ML estimates for known or invented materials (not first-principles results):

Calculations on the Ga0.6875In0.3125Sb–Ga0.125Al0.875Sb heterointerface on a (001) GaSb substrate with ML-HSE06 + spin-orbit coupling (remark: this method failed a lab check) yield a hole barrier from the first layer into the second of 0.5 eV.
Calculations on the Al0.3125Ga0.6875P0.75Sb0.25–Ge0.625Si0.375 heterointerface on a (110) Si0.75Ge0.25 substrate with ML-HSE06 + spin-orbit coupling (remark: this method failed a lab check) yield a hole barrier from the first layer into the second of -0.3 eV.
With ML-HSE06 + spin-orbit coupling, we obtain for the In0.5Ga0.5As0.75Sb0.25–Al0.1875In0.8125As heterointerface on a (001) InP substrate (remark: this method failed a lab check) a hole barrier from the first layer into the second of 0.3 eV.
Calculations on the CdSe–AlSb0.9375As0.0625 heterointerface on a (001) InAs0.6875Sb0.3125 substrate with ML-HSE06 + spin-orbit coupling (remark: this method failed a lab check) yield a hole barrier from the first layer into the second of -1.1 eV.
With ML-HSE06 + spin-orbit coupling, we obtain for the Cd0.625Zn0.375Se–Ga0.125Al0.875Sb heterointerface on a (001) CdSe substrate (remark: this method failed a lab check) a hole barrier from the first layer into the second of -1.1 eV.
Calculations on the AlSb–In0.3125Al0.6875As0.1875Sb0.8125 heterointerface on a (001) GaSb substrate with ML-HSE06 + spin-orbit coupling (remark: this method failed a lab check) yield a hole barrier from the first layer into the second of -0.1 eV.
With ML-HSE06 + spin-orbit coupling, we obtain for InAs0.3125P0.6875/In0.4375Al0.5625As0.375P0.625 on InP(001) (remark: this method failed a lab check) a hole barrier from the first layer into the second of 0.2 eV.
With ML-HSE06 + spin-orbit coupling, we obtain for the Ge–In0.6875Ga0.3125As0.0625P0.9375 heterointerface on a (001) Si0.5Ge0.5 substrate (remark: this method failed a lab check) a hole barrier from the first layer into the second of 0.9 eV.
With ML-HSE06 + spin-orbit coupling, we obtain for the Ga0.0625In0.9375As–Cd0.5625Zn0.4375S heterointerface on a (001) GaAs substrate (remark: this method failed a lab check) a hole barrier from the first layer into the second of 1.7 eV.
With ML-HSE06 + spin-orbit coupling, we obtain for the Ge0.96875Si0.03125–Ge0.125Si0.875 heterointerface on a (001) GaAs substrate (remark: this method failed a lab check) a hole barrier from the first layer into the second of 0.5 eV.
Calculations on the Ga0.875Al0.125P–Al0.1875Ga0.8125P0.875Sb0.125 heterointerface on a (001) In0.1875Al0.8125P substrate with ML-HSE06 + spin-orbit coupling (remark: this method failed a lab check) yield a hole barrier from the first layer into the second of -0.2 eV.
Calculations on the InP0.625As0.375–In0.3125Al0.6875As0.1875Sb0.8125 heterointerface on a (110) GaSb substrate with ML-HSE06 + spin-orbit coupling (remark: this method failed a lab check) yield a hole barrier from the first layer into the second of -0.5 eV.
With ML-HSE06 + spin-orbit coupling, we obtain for GaAs0.625P0.375/Al0.25Ga0.75As0.8125Sb0.1875 on GaAs(001) (remark: this method failed a lab check) a hole barrier from the first layer into the second of -0.3 eV.
With ML-HSE06 + spin-orbit coupling, we obtain for the GaAs–AlSb0.875As0.125 heterointerface on a (001) InP substrate (remark: this method failed a lab check) a hole barrier from the first layer into the second of -0.2 eV.
With ML-HSE06 + spin-orbit coupling, we obtain for the GaAs–GaP heterointerface on a (001) InAs substrate (remark: this method failed a lab check) a hole barrier from the first layer into the second of 0.2 eV.
With ML-HSE06 + spin-orbit coupling, we obtain for the In0.1875Al0.8125As0.8125Sb0.1875–AlSb0.625As0.375 heterointerface on a (001) InP substrate (remark: this method failed a lab check) a hole barrier from the first layer into the second of -0.3 eV.
Calculations on the InAs–In0.6875Ga0.3125As0.6875Sb0.3125 heterointerface on a (001) InP substrate with ML-HSE06 + spin-orbit coupling (remark: this method failed a lab check) yield a hole barrier from the first layer into the second of -0.3 eV.
Calculations on Hg0.375Zn0.625S/In0.3125Al0.6875As0.9375P0.0625 on InP(110) with ML-HSE06 + spin-orbit coupling (remark: this method failed a lab check) yield a hole barrier from the first layer into the second of -0.6 eV.
Calculations on the Ge–Ga0.125In0.875P heterointerface on a (001) Ga0.125Al0.875As substrate with ML-HSE06 + spin-orbit coupling (remark: this method failed a lab check) yield a hole barrier from the first layer into the second of 0.9 eV.
With ML-HSE06 + spin-orbit coupling, we obtain for In0.25Ga0.75As/Si0.09375Ge0.78125Sn0.125 on Ge(001) (remark: this method failed a lab check) a hole barrier from the first layer into the second of -0.6 eV.
Calculations on the Ga0.5In0.5As–Al0.125Ga0.875As0.625Sb0.375 heterointerface on a (001) In0.125Al0.875Sb substrate with ML-HSE06 + spin-orbit coupling (remark: this method failed a lab check) yield a hole barrier from the first layer into the second of -0.2 eV.
With ML-HSE06 + spin-orbit coupling, we obtain for the Ga0.1875In0.8125As–In0.5625Al0.4375As0.75P0.25 heterointerface on a (001) GaP substrate (remark: this method failed a lab check) a hole barrier from the first layer into the second of 0.5 eV.
With ML-HSE06 + spin-orbit coupling, we obtain for the AlSb0.3125As0.6875–In0.625Ga0.375As0.8125P0.1875 heterointerface on a (001) InP substrate (remark: this method failed a lab check) a hole barrier from the first layer into the second of -0.1 eV.
With ML-HSE06 + spin-orbit coupling, we obtain for the Al0.75In0.25As–Ga0.5Al0.5P heterointerface on a (001) AlP substrate (remark: this method failed a lab check) a hole barrier from the first layer into the second of 0.7 eV.